Surrogate-model predictions.

When Th5Ga3Si5S2 [P21/c] is calculated with ML-r2SCAN, the vibrational free energy (100 K) is 29.8 meV/atom. We ran ML-r2SCAN on Ni3CaSr [P3m1] and found that its vibrational free energy (100 K) is 24.1 meV/atom. When YZn2SbO6 [C2/c] is calculated with ML-r2SCAN, the vibrational free energy (100 K) is 62.7 meV/atom. When Al2Te3 [C2/m] is calculated with ML-r²SCAN+rVV10, the vibrational free energy (100 K) is 22.8 meV/atom. We ran ML-r2SCAN on Ga3CoC6N6 [P-31m] and found that its vibrational free energy (100 K) is 100.4 meV/atom. When Al6Ta4Ge3C3 [P3] is calculated with ML-r2SCAN, the vibrational free energy (100 K) is 51.4 meV/atom. We ran ML-r²SCAN+rVV10 on CdAl2Se4 [R-3m] and found that its vibrational free energy (100 K) is 28.0 meV/atom. When ReSr2F6 [Amm2] is calculated with ML-r2SCAN, the vibrational free energy (100 K) is 40.3 meV/atom. When Sn4Pd [Cmcm] is calculated with ML-r2SCAN, the vibrational free energy (100 K) is 8.9 meV/atom. We ran ML-r²SCAN+U+rVV10 on cobalt tetrafluoride [C2/m] and found that its vibrational free energy (100 K) is 59.4 meV/atom. We ran ML-r2SCAN on TaLuSrO5 [C2/c] and found that its vibrational free energy (100 K) is 57.2 meV/atom. We ran ML-r2SCAN on PtCu2S3 [Imm2] and found that its vibrational free energy (100 K) is 34.9 meV/atom. When CrV2F5 [Immm] is calculated with ML-r²SCAN+rVV10, the vibrational free energy (100 K) is 49.2 meV/atom. When CoTlF5 [C2/c] is calculated with ML-r²SCAN+U, the vibrational free energy (100 K) is 40.9 meV/atom. We ran ML-r²SCAN+U on Al2Mg3Si3O12 [Cc] and found that its vibrational free energy (100 K) is 91.1 meV/atom. We ran ML-r²SCAN+rVV10 on Sc(ClO3)3 [R-3] and found that its vibrational free energy (100 K) is 79.7 meV/atom.